Approximate values from a learned model for real and hypothetical materials (not simulated directly).

[ML-r2SCAN] digallium triselenide (Ga2Se3) (#169), neutral V_{Se} center, Se-rich conditions: formation energy = 1.91 eV
[ML-r2SCAN] CaBi15Cr12O48 (#1): electron effective mass m* = 7.4 m0
[ML-r2SCAN] InGaP2 (001) covered by Lu3Si5: specific interface energy γi = -0.12 J/m^2
[ML-r2SCAN+rVV10] PbSnSe3 (#11): estimated bandgap energy = 0.23 eV